Machine-learning estimates, not calculations

We ran ML-r2SCAN+rVV10 on Pm-3m ScAl3(110) on F-43m BN(110) (remark: this method failed a lab check: work of separation) and found that its work per unit area to separate the interface into two free surfaces is 1.42 J/m2.
We ran ML-r2SCAN+rVV10 on Ni(111) (Fm-3m) on top of TaRuSb(110) (F-43m) (remark: this method failed a lab check: work of separation) and found that its work per unit area to separate the interface into two free surfaces is 3.95 J/m2.
We ran ML-r2SCAN+rVV10 on Fd-3m LuIr2(100) on I-42m Cu2WS4(001) (remark: this method failed a lab check: work of separation) and found that its work per unit area to separate the interface into two free surfaces is 1.86 J/m2.
We ran ML-r2SCAN+rVV10 on Pm-3m HfRu(110) on P-6m2 TaN(10-10) and found that its work per unit area to separate the interface into two free surfaces is 3.18 J/m2.
We ran ML-r2SCAN+rVV10 on Cu3Au(111) on In2O3(01−12) (corundum structure) (remark: this method failed a lab check: a work of adhesion's change between two substrates) and found that its reversible work per unit area to separate the interface into two free surfaces is 1.58 J/m2.
When Be(0001) (P6_3/mmc) on top of ZnCr2O4(110) (Fd-3m) is calculated with ML-r2SCAN+rVV10 (remark: this method failed a lab check: work of separation), the work per unit area to separate the interface into two free surfaces is 1.98 J/m2.
When LiF(100) (Fm-3m) on top of As2Te3(201) (C2/m) is calculated with ML-r2SCAN+rVV10, the work per unit area to separate the interface into two free surfaces is 0.19 J/m2.
When HfGe2(021) (Cmcm) on top of TiH2(101) (I4/mmm) is calculated with ML-r2SCAN+rVV10, the work per unit area to separate the interface into two free surfaces is 1.74 J/m2.
We ran ML-r2SCAN+rVV10 on CrB(111) (Cmcm) on top of V3B2(110) (P4/mbm) and found that its work per unit area to separate the interface into two free surfaces is 5.35 J/m2.
When Mo(100) (Im-3m) on top of HfIr3(100) (Pm-3m) is calculated with ML-r2SCAN+rVV10, the work per unit area to separate the interface into two free surfaces is 5.84 J/m2.
When Ti4O5(101) (I4/m) on top of SrHg(110) (Pm-3m) is calculated with ML-r2SCAN+rVV10, the work per unit area to separate the interface into two free surfaces is 1.74 J/m2.
When P63/mmc Ta4AlC3(0001) on F-43m CuI(100) is calculated with ML-r2SCAN+rVV10 (remark: this method failed a lab check: work of separation), the work per unit area to separate the interface into two free surfaces is 1.2 J/m2.
We ran ML-r2SCAN+rVV10 on CuInSe2(101) (I-42d) on top of TiNiSn(110) (F-43m) and found that its work per unit area to separate the interface into two free surfaces is 1.9 J/m2.
We ran ML-r2SCAN+rVV10 on P63/m Nb3S4(11-20) on P63/mmc TiSe(10-10) and found that its work per unit area to separate the interface into two free surfaces is 0.68 J/m2.
When Lu(0001) (P6_3/mmc) on top of Ti2InN(0001) (P6_3/mmc) is calculated with ML-r2SCAN+rVV10, the work per unit area to separate the interface into two free surfaces is 3.3 J/m2.
When LuPd(110) (Pm-3m) on top of KTaO3(110) (Pm-3m) is calculated with ML-r2SCAN+rVV10 (remark: this method failed a lab check: work of separation), the work per unit area to separate the interface into two free surfaces is 1.73 J/m2.
We ran ML-r2SCAN+rVV10 on CoGa(110) (Pm-3m) on top of Na(110) (Im-3m) and found that its work per unit area to separate the interface into two free surfaces is 1.42 J/m2.
We ran ML-r2SCAN+rVV10 on MnSb(10-10) (P6_3/mmc) on top of Nb5Se4(100) (I4/m) and found that its work per unit area to separate the interface into two free surfaces is 0.98 J/m2.
When Nd(0001) (P6_3/mmc) on top of RuAl(110) (Pm-3m) is calculated with ML-r2SCAN+rVV10, the work per unit area to separate the interface into two free surfaces is 3.41 J/m2.
When Pd(111) (Fm-3m) on top of Ni3N(0001) (P6_322) is calculated with ML-r2SCAN+rVV10, the work per unit area to separate the interface into two free surfaces is 4.44 J/m2.
We ran ML-r2SCAN+rVV10 on Ir3Ge7(100) (Im-3m) on top of LaP(100) (Fm-3m) (remark: this method failed a lab check: work of separation) and found that its work per unit area to separate the interface into two free surfaces is 1.55 J/m2.
When CuTe(001) (Pmmn) on top of Ta3B2(100) (P4/mbm) is calculated with ML-r2SCAN+rVV10, the work per unit area to separate the interface into two free surfaces is 1.79 J/m2.
When P213 RhSi(111) on F-43m BeS(111)B is calculated with ML-r2SCAN+rVV10 (remark: this method failed a lab check: work of separation), the work per unit area to separate the interface into two free surfaces is 2.05 J/m2.
We ran ML-r2SCAN+rVV10 on PdHg(101) (P4/mmm) on top of NiS(11-20) (R3m) and found that its work per unit area to separate the interface into two free surfaces is 1.35 J/m2.